ML estimates for materials that may not exist (not first-principles results):

a rhombohedral SrCN2 (01-12)/cubic Ge (100) heterostructure was studied in ML-r2SCAN+rVV10 with HSE06 band edges, where its valence band step from Ge to SrCN2 equals -2.9 eV.